Rough figures, taken from calculations and perturbed at random

Formula  Space group  Case  Theory  Remark  Binding energy E_b (Al_Hf′ + Ta_Hf′′′′′ ⇌ (Al_Hf–Ta_Hf)′′′′′′, positive means attraction) [eV]
HfO2  Pca21  Al on Hf's site next to Ta on Hf's site  approximate HSE06  some electrons of Al_Hf–Ta_Hf(-6) may be the host's own; Al_Hf–Ta_Hf(-6) may not be converged; some electrons of Ta_Hf(-5) may be the host's own; Ta_Hf(-5) may not be converged  -0.12